Machine-learning estimates, not calculations

| formula | functional | remark | work of separation [J/m²] |
|---|---|---|---|
| P63/mmc VP(10-10) on Pm-3m YbPd(110) | ML-estimated r2SCAN+rVV10 | - | 2.15 |
| P6/mmm MgB2(10-11) on Fm-3m HoTe(100) | ML-estimated r2SCAN+rVV10 | - | 1.33 |
| face-centered cubic Au(100) grown on orthorhombic PtF4(100) | ML-estimated r2SCAN+rVV10 | this method failed a lab check: work of separation | 1.01 |
| face-centered cubic Au(110) grown on monoclinic NdSe2(100) | ML-estimated r2SCAN+rVV10 | this method failed a lab check: work of separation | 1.09 |
| P21/m NbSe3(001) on Pm-3m LaPb3(110) | ML-estimated r2SCAN+rVV10 | - | 1.23 |
| cubic ScPt(111) grown on cubic Cs2SnCl6(111) | ML-estimated r2SCAN+rVV10 | this method failed a lab check: work of separation | 1.72 |
| cubic ZrC(100) grown on rhombohedral CrBr3(0001) | ML-estimated r2SCAN+rVV10 | this method failed a lab check: work of separation | 0.51 |
| Pm-3m TmMg(100) on P4/mmm MnAl(201) | ML-estimated r2SCAN+rVV10 | - | 2.72 |
| orthorhombic IrGe(101) grown on cubic ZrRh3(100) | ML-estimated r2SCAN+rVV10 | - | 3.95 |
| CrB-type TaB(001) grown on body-centered cubic Mo(111) | ML-estimated r2SCAN+rVV10 | - | 4.96 |
| cubic NiMnSb(100) grown on α-CaF2(110) | ML-estimated r2SCAN+rVV10 | this method failed a lab check: work of separation | 0.74 |
| Fm-3m CaSe(100) on Pnnm RuSb2(101) | ML-estimated r2SCAN+rVV10 | - | 0.65 |